Calculated results with some random noise added

formula; space group; system; method; remark; result
wurtzite AlN; P63mc; nearest-neighbor pair of Zr substituting for Al and B replacing an Al atom; approximate HSE06; -; energy of the +1/0 transition above the valence band top 4.27 eV
CdTe; F-43m; interstitial S diffusion, zinc-blende, charge 0; approximate r2SCAN; The final single points moved r2SCAN's barrier by +0.14 eV, so it depends on the k-points, or on which electronic state a run finds; rate-limiting migration barrier (in all three dimensions) 0.5 eV